These calculated values have been blurred a little, so none is exact.

Within approximate PBE0, the ε(4+/6+) − E_v for the (Hᵢ–N_O) defect complex in bixbyite In₂O₃ (Ia3̄) (remark: N_O–H_i(+6) is lower with its parts further apart; N_O–H_i(+6) may not be converged; N_O–H_i(+4) may not be converged; the host may rearrange around N_O–H_i(+6)) comes to about 0.80 eV.
In approximate r²SCAN+rVV10 with HSE06 band edges, the valence-band offset (GeS minus MgAl₂Se₄) associated with MgAl₂Se₄/GeS bilayer (remark: this method failed a lab check: barrier for holes) is -0.1 eV.
At the approximate DFT-r2SCAN level, the segregation energy normalised per defect for a Σ5(310) grain boundary in Mo with C at interstitial site 1, O at interstitial site 3 and substitutional C at the tight site is -1.24 eV.
With exchange and correlation described by approximate DFT-HSE06, the ε(+/2+) − E_v for the (Nᵢ–P_Si) defect complex in 4H-SiC (P6₃mc) is 0.0 eV.
For GeI₂/BiITe bilayer (remark: this method failed a lab check: barrier for holes), the approximate r²SCAN+rVV10 with HSE06 band edges valence-band offset (BiITe minus GeI₂) is about 0.19 eV.
We report the approximate r²SCAN with HSE06 band edges Schottky barrier Φ_p for the VPd₃/3C-SiC(100) metal-semiconductor junction (remark: this method failed its lab check) as about 1.72 eV.
The approximate DFT-r2SCAN data give the formation energy ΔE_f per vacancy for diffusion of the Zr_Ru-V_Ru complex in Ru (P6₃/mmc, hcp) as 2.41 eV.
The conduction-band offset (GaAs₀.₆₂₅P₀.₃₇₅ minus Si₀.₀₉₃₇₅Ge₀.₉₀₆₂₅) for the SiGe (Ge fraction 0.90625)/GaAsP (P fraction 0.375) heterojunction, pseudomorphic on Ge(110) (remark: this method failed a lab check: barrier for electrons), according to approximate HSE06 + spin-orbit coupling, is 0.09 eV.
Approximate DFT-r2SCAN puts the ε(2−/−) − E_v for the (W_Hf–C_O) defect complex in monoclinic HfO₂ (remark: C_O–W_Hf can rearrange into a lower defect) at about 4.2 eV.
The approximate PBE0 ε(−/+) − E_v for the (V_O–Ge_La) defect complex in hexagonal La₂O₃ (P3̄m1) is 4.32 eV.
The conduction-band offset (Al₀.₁₈₇₅Ga₀.₈₁₂₅As minus GaAs₀.₇₅P₀.₂₅) for the GaAsP (P fraction 0.25)/AlGaAs (Al fraction 0.1875) heterojunction, pseudomorphic on Al₀.₅₆₂₅Ga₀.₄₃₇₅As(001), according to approximate HSE06 + spin-orbit coupling, is 0.24 eV.
System: cubic SrTiO₃(100) on a hexagonal SrP(101̄0) substrate; functional: approximate r²SCAN+rVV10 with HSE06 band edges; valence-band offset (SrTiO₃ minus SrP): -3.46 eV.
Turning to Bi replacing Ge or Si at the interface between Ge and the Si(001) substrate (0.84×10¹⁴/cm²), the approximate DFT-r2SCAN E_seg (from bulk Ge) amounts to about -0.12 eV.
For a system consisting of N on O's site next to S on O's site in β-Ga2O3 (C2/m), the approximate DFT-HSE06 metastable E_c − ε(−/0) is about 1.6 eV.
Going by approximate r²SCAN+rVV10 with HSE06 band edges, the conduction-band offset (CuBr minus ZnCr₂O₄) for cubic CuBr(100) on a cubic ZnCr₂O₄(100) substrate should be about -0.9 eV.
Approximate DFT-HSE06 puts the E_b (energy released on pairing) for E_F = E_v + E_g/2 for the (V_Y–Si_Y) defect complex in C-type Y₂O₃ at about 1.2 eV.
